Within ML-DFT-r2SCAN, Ni8Cu2Al in P42/nmc is found to have an average volume per atom of 11 Å3/atom.

Ge6PN in C2/m was studied in ML-r²SCAN+rVV10, where its Drude plasma energy (maximum over directions) equals 1.2 eV.